Estimated by a model fitted to DFT

Compound	Functional	Remark	Separation work [J/m²]
Pm-3m ScRh3(100) on P63/mcm Hf5Ge3(10-10)	ML-predicted r2SCAN+rVV10	-	5.57
Amm2 BaTiO3(010) on P42/mnm Bi2MgO6(110)	ML-predicted r2SCAN+rVV10	-	1.63
orthorhombic Pd2B(110) on orthorhombic Mo2C(101)	ML-predicted r2SCAN+rVV10	-	3.81
orthorhombic ScGe(111) on orthorhombic Pd2B(101)	ML-predicted r2SCAN+rVV10	-	2.73
Pm-3m TiTc(100) on C2/m HgCdO2(11-1)	ML-predicted r2SCAN+rVV10	this method failed a lab check: work of separation	4.63
tetragonal Hf2Si(001) on orthorhombic Nb3B4(001)	ML-predicted r2SCAN+rVV10	-	4.85
cubic AcH2(111) on CrSi2-type NbGe2(0001)	ML-predicted r2SCAN+rVV10	-	2.1
cubic TiN(100) on hexagonal LaGa2(10-12)	ML-predicted r2SCAN+rVV10	-	1.58